Output of a DFT surrogate for real and hypothetical materials (not first-principles results)

At the ML-r2SCAN with HSE06 band edges level, the TaNi₂Ga/aluminum nitride (000-1) interface (remark: this method failed a lab check) shows an Ec − EF at the interface of 2.66 eV.
At the ML-r2SCAN with HSE06 band edges level, the Ca₅Au₃/InGaAs₂ (110) interface (remark: this method failed a lab check) shows an Ec − EF at the interface of -0.19 eV.